Estimates, from a fitted model

ML-estimated average atomic volume [FeGaH9OP2] = 10.87 Å³
Recall: the ML-estimated volume per atom of Al2Co3Sr is 16.4 Å³/atom.
Using Ir2Na? Its ML-estimated atomic volume Ω is 16.8 Å^3.
pretty sure the ML-estimated average atomic volume of CuFNaS is 15.97 Å³ per atom
For Sr3In2P6H6O18, the room-temperature ML-estimated volume per atom is 12.81 Å³ per atom.